These calculated values have been blurred a little, so none is exact.

For the segregation energy from the bulk for Ga for Si in plane 3 (site 1, with 2 Ge and 2 Si as neighbours) at a contact of amorphous Ni0.50(Si,Ge)0.50 on Si0.5Ge0.5, sample 1, the approximate r²SCAN (VASP, relaxed) value is about -0.15 eV.
Estimated electron barrier for a TaN(10-10) (P-62m) contact to Li<sub>3</sub>PO<sub>4</sub>(100) (Pnma) (remark: this method failed a lab check: a barrier's change between two metals on one substrate) (approximate r²SCAN+rVV10 with HSE06 band edges): about 3.2 eV.
The approximate PBE0 binding energy (positive if they attract) (Zr_Sc(+1) + v_O(+2) → Zr_Sc–v_O(+3)) for the V<sub>O</sub>-Zr<sub>Sc</sub> associate in C-type Sc<sub>2</sub>O<sub>3</sub> is about -1.01 eV.
The short answer is that the approximate r²SCAN energy relative to the main interface site (as an interstitial, in the interior of Si0.5Ge0.5) for Cu as an interstitial at the interface of Si0.5Ge0.5 on Si(110) (1.19×10¹⁴ per cm²) (remark: the alloy is an ordered stand-in) is 0.3 eV.
Within the approximate HSE approximation, the binding energy (positive if they attract) (between neutral defects) for S on As's site next to Sn on In's site in CuAu-I ordered InGaAs2 (P-4m2, an ordered alloy) takes the value about -0.41 eV.
Note that the approximate r²SCAN free energy of segregation to grain boundaries for Te solute in Co at 800 K is -0.8 eV.
With the approximate r²SCAN+rVV10 with HSE06 band edges functional, the valence offset (film less substrate) for SiO<sub>2</sub>(110) (I-42d) covered by ZrO<sub>2</sub>(100) (Pca2<sub>1</sub>) works out to about 1.42 eV.
Method: approximate r²SCAN (VASP, relaxed, k points: 4, spin orbit: False); property: segregation energy from the bulk; structure: Ga for Si in plane 4 (site 1, with 4 Si as neighbours) at a contact of amorphous Ti0.50Si0.50 on Si, sample 11; value: -0.9 eV.
The table lists the approximate r²SCAN conduction band offset (GaAs less Ge) for the interface between the GaAs film and the Ge(001) substrate as -0.25 eV.
According to approximate HSE, the binding energy (positive if they attract) (Fermi level at mid-gap) for the N<sub>O</sub>-Cu<sub>Zn</sub> associate in wurtzite ZnO (P6<sub>3</sub>mc, hexagonal) equals -0.03 eV.
For Bi2Se3 on GeSe (remark: unreliable, as it has next to no gap), the approximate r²SCAN+rVV10 with HSE06 band edges electron barrier from the lower sheet into the upper is -1.80 eV.
Approximate r²SCAN+rVV10 with HSE06 band edges | Pb(001) on HfSiO4(100) (zircon structure) | electron barrier | 2.6 eV
The work of separation that approximate r²SCAN+rVV10 assigns to Fm-3m VH2(111) on P-3m1 ZrS2(0001) (remark: this method failed a lab check: work of separation) is about 0.63 J/m².
In the approximate r²SCAN description of Be in place of Ge or Si at the interface of Si0.75Ge0.25 on Si(001) (0.84×10¹⁴ per cm²) (remark: the alloy is an ordered stand-in), the segregation energy (from the interior of Si) is about -0.22 eV.
